V2TiMnW (R3m) | ML-r2SCAN, quasi-harmonic to first order | r²SCAN orientation-averaged coefficient of linear thermal expansion at 300 K: 7.6 10⁻⁶/K
Tb2ZnInNiAu4 (P21/m) | ML-r2SCAN, quasi-harmonic to first order | r²SCAN orientation-averaged coefficient of linear thermal expansion at 300 K: 14.9 10⁻⁶/K
Ga2ReGeCl3O7 (Ama2) | ML-r2SCAN, quasi-harmonic to first order | r²SCAN orientation-averaged coefficient of linear thermal expansion at 300 K: 14.8 10⁻⁶/K
Tl3AsS3 (R3m) | ML-r2SCAN+rVV10, quasi-harmonic to first order | r²SCAN orientation-averaged coefficient of linear thermal expansion at 300 K: 21.4 10⁻⁶/K
CaCeO3 (Pnma) | ML-r2SCAN, quasi-harmonic to first order | r²SCAN orientation-averaged coefficient of linear thermal expansion at 300 K: 9.7 10⁻⁶/K
Ac2SiO5 (C2/c) | ML-DFT (r2SCAN) | average linear thermal expansivity at T = 300 K: 6.5 10⁻⁶/K
Ga2RhIn (P4/mmm) | ML-r2SCAN, quasi-harmonic to first order | r²SCAN orientation-averaged coefficient of linear thermal expansion at 300 K: 18.2 10⁻⁶/K
Ta5Mn2Cr3B10 (Amm2) | ML-r2SCAN, quasi-harmonic to first order | r²SCAN orientation-averaged coefficient of linear thermal expansion at 300 K: 5.7 10⁻⁶/K